ZnCPoO5 (space group No. 61), Zn and Po on each other's sites, charge: 0
functional: ML-DFT (r2SCAN)
antisite pair formation energy (nearby sites): 1.98 eV

Mn5Si3-type pentaniobium trisilicide, Si and Nb on each other's sites, charge: 0
functional: ML-DFT (r2SCAN)
antisite pair formation energy (nearby sites): 4.17 eV

LiEu4B3N6 (space group Im-3m), Eu and Li on each other's sites, charge: 0
functional: ML-DFT (r2SCAN)
antisite pair formation energy (nearby sites): 1.28 eV

Bi6OsO12 (space group No. 2), Os and Bi on each other's sites, charge: 0
functional: ML-DFT (r2SCAN)
antisite pair formation energy (nearby sites): 2.11 eV

AcThN3 (space group R-3c), Ac and Th on each other's sites, charge: 0
functional: ML-DFT (r2SCAN)
antisite pair formation energy (nearby sites): 1.13 eV

OsS (space group P6/mmm), Os and S on each other's sites, charge: 0
functional: ML-DFT (r2SCAN)
antisite pair formation energy (nearby sites): 4.32 eV

Ga5B2 (space group No. 15), B and Ga on each other's sites, charge: 0
functional: ML-DFT (r2SCAN)
antisite pair formation energy (nearby sites): 2.04 eV

ZrCo2Mo3W3O18 (space group P21212), Co and W on each other's sites, charge: 0
functional: ML-r²SCAN+U+rVV10
antisite pair formation energy (nearby sites): 2.68 eV